tetragonal MgF$_2$(110)/tetragonal CuInSe$_2$(110)
functional: ML-r2SCAN+rVV10 with HSE06 band edges
electron barrier from CuInSe$_2$ into MgF$_2$: 3.00 eV

R-3m Ba3As2O8(01-12) on Fd-3m Ge(110), fit 2
functional: ML-r2SCAN+rVV10 with HSE06 band edges
electron barrier from Ge into Ba$_3$As$_2$O$_8$: 1.40 eV

Fm-3m Li2S(110) on F-43m YPtSb(100)
functional: ML-r2SCAN+rVV10 with HSE06 band edges
electron barrier from YPtSb into Li$_2$S: 0.50 eV

hexagonal WSe$_2$(0001)/rhombohedral Sb$_2$Te$_2$Se(0001)
functional: ML-r2SCAN+rVV10 with HSE06 band edges
electron barrier from Sb$_2$Te$_2$Se into WSe$_2$: 0.93 eV

P63mc BeO(10-10) on I4mm Pb2ZrTiO6(110) [perovskite (100)]
functional: ML-r2SCAN+rVV10 with HSE06 band edges
electron barrier from Pb$_2$ZrTiO$_6$ into BeO: 4.69 eV

rhombohedral RbTmS$_2$(0001)/orthorhombic GeSe(100)
functional: ML-r2SCAN+rVV10 with HSE06 band edges
remark: 4f levels left out
electron barrier from GeSe into RbTmS$_2$: 2.78 eV

orthorhombic CsCuO(010)/hexagonal WSe$_2$(0001)
functional: ML-r2SCAN+rVV10 with HSE06 band edges
electron barrier from WSe$_2$ into CsCuO: 1.43 eV

cubic YNiBi(110)/trigonal AgScSe$_2$(10-14), coincidence cell 2
functional: ML-r2SCAN+rVV10 with HSE06 band edges
electron barrier from AgScSe$_2$ into YNiBi: -0.29 eV

β-SiB$_3$(110)/trigonal Sm$_2$O$_2$S(01-11)
functional: ML-r2SCAN+rVV10 with HSE06 band edges
remark: 4f levels left out
electron barrier from Sm$_2$O$_2$S into SiB$_3$: 0.08 eV

tetragonal K$_2$HgO$_2$(001)/hexagonal MoTe$_2$(0001)
functional: ML-r2SCAN+rVV10 with HSE06 band edges
electron barrier from MoTe$_2$ into K$_2$HgO$_2$: 2.40 eV

cubic GaN(110)/trigonal CaCd$_2$P$_2$(0001)
functional: ML-r2SCAN+rVV10 with HSE06 band edges
electron barrier from CaCd$_2$P$_2$ into GaN: 0.00 eV

orthorhombic SiSe$_2$(110)/tetragonal Zr$_3$GeO$_8$(001)
functional: ML-r2SCAN+rVV10 with HSE06 band edges
electron barrier from Zr$_3$GeO$_8$ into SiSe$_2$: -1.06 eV

C2/m As2Te3(001) on R-3m YOF(0001)
functional: ML-r2SCAN+rVV10 with HSE06 band edges
electron barrier from YOF into As$_2$Te$_3$: -3.36 eV

cubic BaF$_2$(111)/rhombohedral MgTiO$_3$(01-12), coincidence cell 2
functional: ML-r2SCAN+rVV10 with HSE06 band edges
electron barrier from MgTiO$_3$ into BaF$_2$: 1.27 eV

zircon-type ZrSiO$_4$(100)/cubic BaO(100)
functional: ML-r2SCAN+rVV10 with HSE06 band edges
electron barrier from BaO into ZrSiO$_4$: 1.01 eV

hexagonal ZnS(10-10) [4H polytype]/hexagonal WS$_2$(0001)
functional: ML-r2SCAN+rVV10 with HSE06 band edges
electron barrier from WS$_2$ into ZnS: 0.84 eV

cubic BaSnO$_3$(100)/orthorhombic P$_2$O$_5$(100), coincidence cell 2
functional: ML-r2SCAN+rVV10 with HSE06 band edges
electron barrier from P$_2$O$_5$ into BaSnO$_3$: -1.09 eV

Fd-3m C(110) on C2/m AlNbO4(001)
functional: ML-r2SCAN+rVV10 with HSE06 band edges
electron barrier from AlNbO$_4$ into C: 2.39 eV

orthorhombic CaTiO$_3$(010)/cubic CdS(110)
functional: ML-r2SCAN+rVV10 with HSE06 band edges
electron barrier from CdS into CaTiO$_3$: 0.36 eV

orthorhombic GeSe(100)/cubic Si(110)
functional: ML-r2SCAN+rVV10 with HSE06 band edges
electron barrier from Si into GeSe: 0.11 eV

Pmc21 ScAlN2(010) [wurtzite (10-10)] on Fm-3m PbTe(100)
functional: ML-r2SCAN+rVV10 with HSE06 band edges
electron barrier from PbTe into ScAlN$_2$: 2.62 eV

trigonal La$_2$O$_2$Se(0001)/cubic InAs(110), coincidence cell 2
functional: ML-r2SCAN+rVV10 with HSE06 band edges
electron barrier from InAs into La$_2$O$_2$Se: 2.10 eV

R-3m Ba3P2O8(0001) on R-3 ZnSnF6(01-12)
functional: ML-r2SCAN+rVV10 with HSE06 band edges
electron barrier from ZnSnF$_6$ into Ba$_3$P$_2$O$_8$: 5.62 eV

Ia-3 La2O3(110) on Fd-3m ZnGa2O4(111)
functional: ML-r2SCAN+rVV10 with HSE06 band edges
electron barrier from ZnGa$_2$O$_4$ into La$_2$O$_3$: 0.77 eV